A fitted model's guesses for real and hypothetical materials (not simulated directly).

compound  symmetry  method  energy of formation [eV per atom]
Pd-Pm-In compound Pd₃PmIn₃  P2₁/m, #11  ML-r2SCAN+rVV10  -0.71